To the reader: each result here is what a machine-learned model estimates the named functional would give, not a calculation or measurement. Some random noise has been added.

When an interface holding H at an areal density of 13.4 nm^-2 between In(101) and WSi₂(001) (molybdenum disilicide structure) (remark: not checked against measurements) is treated with estimated r2SCAN, the relaxed separation work (lower of the values for leaving the impurity on the film or on the substrate) is 0.6 J/m2.
Density functional theory with estimated r2SCAN puts the relaxed work of separation for TiN(001) on TaN-terminated Ta₂N(-12-11) (ε-Fe2N structure) with B at an areal density of 2.0 nm^-2 where the two meet (remark: not checked against measurements) at about 2.90 J/m2.
Estimated r2SCAN+rVV10 puts the relaxed work of adhesion for an overlayer of Sb(0001) on NiSi(111) (MnP structure) with 1.43 ML of B at the buried interface (remark: this method has passed no lab check, and failed one on pairs that react) at 0.7 J/m2.
For the Al(001)/MgB₂(10-11) (aluminium diboride structure) junction incorporating an amount of O equivalent to 0.88 ML (remark: this method has passed no lab check, and failed one on pairs that react), the work of separation at the estimated r2SCAN+rVV10 level of theory is about 1.4 J/m2.
In this work, the relaxed separation work for Pd(001) on PbF₂(111) (fluorite structure) with an amount of Si equivalent to 0.75 ML between them (remark: this method failed a lab check: a work of adhesion's change between two substrates) at the estimated r2SCAN+rVV10 level is 1.4 J/m2.
Entry for HfO₂(101) (tetragonal zirconia structure) covered first with a sheet density of 8.9e14 Al atoms per cm² and then with Os(0001) (remark: this method failed a lab check: a work of adhesion's change between two substrates): estimated r2SCAN+rVV10 impurity-modified work of separation = 1.9 J/m2.
As for the Pd(001)/Y₂SiO₅(-111) (X2 oxyorthosilicate structure) interface after the addition of 5.3 atoms/nm² of Mn (remark: this method failed a lab check: a work of adhesion's change between two substrates), the film-substrate work of separation (including relaxation, with the impurity remaining on the surface where it is more stable) with estimated r2SCAN+rVV10 comes out at 1.7 J/m2.
Density functional theory with estimated r2SCAN+rVV10 puts the film-substrate work of separation (including relaxation, with the impurity remaining on the surface where it is more stable) for the Rh(001)/SiC(10-10) (4H structure) stack with 12.9 H atoms per square nanometre between the layers (remark: this method failed its lab check) at 1.6 J/m2.
